Surrogate-model predictions

{"compound": "cubic V₃Ge(100) on ζ-Fe2N-type V₂C(111)", "method": "ML-r²SCAN+rVV10", "work per unit area to separate the interface into two free surfaces [J/m^2]": 4.69}
{"compound": "tetragonal TiAl(001) on rhombohedral Ni₃S₂(011̄2)", "method": "ML-r²SCAN+rVV10", "work per unit area to separate the interface into two free surfaces [J/m^2]": 4.13}
{"compound": "B2 NdCd(111) on marcasite-type NiSb₂(010)", "method": "ML-r²SCAN+rVV10", "work per unit area to separate the interface into two free surfaces [J/m^2]": 2.39}
{"compound": "high-temperature BaGeO₃(001) on hexagonal InN(112̄0)", "method": "ML-r²SCAN+rVV10", "work per unit area to separate the interface into two free surfaces [J/m^2]": 0.78}
{"compound": "tetragonal Ti₄O₅(001) on trigonal SiO₂(101̄1)", "method": "ML-r²SCAN+rVV10", "remark": "this method failed a lab check: work of separation", "work per unit area to separate the interface into two free surfaces [J/m^2]": 2.54}
{"compound": "body-centered cubic Ta(110) on chalcopyrite CuBS₂(101)", "method": "ML-r²SCAN+rVV10", "remark": "this method failed a lab check: work of separation", "work per unit area to separate the interface into two free surfaces [J/m^2]": 3.04}
{"compound": "CsCl-type VTc(111) on cubic antiperovskite Sr₃BiN(100)", "method": "ML-r²SCAN+rVV10", "remark": "this method failed a lab check: work of separation", "work per unit area to separate the interface into two free surfaces [J/m^2]": 2.02}
{"compound": "hexagonal Cr₂AlC(0001) on cubic ScPd₃(111)", "method": "ML-r²SCAN+rVV10", "work per unit area to separate the interface into two free surfaces [J/m^2]": 4.56}
{"compound": "cubic Fe(111) on tetragonal Ta₂Se(001)", "method": "ML-r²SCAN+rVV10", "work per unit area to separate the interface into two free surfaces [J/m^2]": 1.57}
{"compound": "Au(001) deposited on WB(110) (α-MoB structure)", "method": "ML-r²SCAN+rVV10", "remark": "this method has passed no lab check, and failed one on pairs that react", "reversible work per unit area to separate the interface into two free surfaces [J/m^2]": 2.55}
{"compound": "413 MAX phase AlTi₄N₃(0001) on tetragonal Pt₂Si(101)", "method": "ML-r²SCAN+rVV10", "work per unit area to separate the interface into two free surfaces [J/m^2]": 4.4}
{"compound": "CuZn(110) deposited on Y₂Si₂O₇(110) (thortveitite structure)", "method": "ML-r²SCAN+rVV10", "remark": "this method failed a lab check: a work of adhesion's change between two substrates", "reversible work per unit area to separate the interface into two free surfaces [J/m^2]": 0.85}
{"compound": "face-centered cubic Pd(111) on hexagonal Cr₂AlC(0001)", "method": "ML-r²SCAN+rVV10", "work per unit area to separate the interface into two free surfaces [J/m^2]": 6.05}
{"compound": "monoclinic NbTe₂(201̄) on hexagonal SrIn₂P₂(0001)", "method": "ML-r²SCAN+rVV10", "remark": "this method failed a lab check: work of separation", "work per unit area to separate the interface into two free surfaces [J/m^2]": 1.03}
{"compound": "matlockite-type CaHBr(001) on trigonal SrMg₂As₂(0001)", "method": "ML-r²SCAN+rVV10", "work per unit area to separate the interface into two free surfaces [J/m^2]": 0.27}
{"compound": "A15 Nb₃Te(100) on CsCl-type VTc(111)", "method": "ML-r²SCAN+rVV10", "work per unit area to separate the interface into two free surfaces [J/m^2]": 4.84}